Machine-learning estimates, not calculations

Diffusion of interstitial silicon in zincblende CdTe (F-43m, No. 216) (2- charge state) was studied in surrogate hybrid DFT (HSE06), where its migration barrier equals 0.85 eV.